# Properties predicted by machine learning for known or invented materials

Q: What does ML-r²SCAN+rVV10 with HSE06 band edges give for Amm2 La4O4Se3(100) on an Ia-3 La2O3(110) substrate?
A: The valence offset (film less substrate) is 1.35 eV.

Task: estimate the ML-r²SCAN+rVV10 with HSE06 band edges result for Fm-3m MgSe(100) on an I-42d MgGeAs2(001) substrate.
Answer: valence offset (film less substrate) -1.27 eV